Calculated results with some random noise added

Within approximate HSE06, Ge substituting for La paired with substitutional Zr on the La sublattice in hexagonal La2O3 is found to have a binding energy associated with Ge_La(-3) + Zr_La(+1) → Ge_La–Zr_La(-2) of 0.97 eV. Within approximate HSE06, interstitial Pd diffusion in TiO2 [P42/mnm] (rutile, charge +2) is found to have a migration energy (along [0 0 1]) of 1.33 eV. The N_O-Sb_Sn complex in rutile SnO2 was studied in approximate HSE06, where its transition level above valence band (+1/0) equals 1.85 eV. Within approximate HSE06, Al on Si's site next to a vacancy of N in beta-Si3N4 is found to have a binding energy (Fermi level at the conduction band's bottom) of -0.9 eV. Within approximate HSE06, a nearest-neighbor pair of Al in place of one Ga atom and Al substituting for Ga in wurtzite GaN is found to have a neutral-state association energy of -0.29 eV. Migration of interstitial zinc in ZrO2 [P21/c] (monoclinic, charge +2) was studied in approximate r2SCAN, where its migration enthalpy (within the (1 0 0) plane) equals 2.39 eV. A nearest-neighbor pair of a hydrogen interstitial and indium replacing a germanium atom in germanium was studied in approximate HSE06, where its pair binding energy at total charge 0 equals 1.07 eV. Within approximate HSE06, the Sn_Hf-Cu_i pair in monoclinic HfO2 [P21/c] is found to have a binding energy of the neutral pair of 1.21 eV. Within approximate HSE06, C substituting for Si with interstitial H as its nearest neighbour in silicon is found to have a binding energy evaluated at the valence band's top of 0.71 eV. S on C's site next to interstitial C in diamond was studied in approximate HSE06 (remark: the host may rearrange around S_C–C_i(0)), where its binding energy when E_F lies at mid-gap equals 4.78 eV. The N_O-H_i pair in InGaZnO4 [P2/m] (an ordered alloy) was studied in approximate HSE06, where its binding energy (positive if they attract) (Fermi level at mid-gap) equals 0.96 eV. Within approximate HSE06, the C-on-O substitution next to Hf occupying one In site in c-In2O3 (remark: at or just beyond a band edge in HSE06) is found to have a 0/-1 level relative to the VBM of 2.73 eV.